Calculated results with some random noise added

crystal  system  method  binding energy Eb (energy released on pairing) for EF = Ev + Eg/2 [eV]
GaN  In–Al defect pair (InGa–AlGa)  approximate hybrid DFT (HSE06)  0.06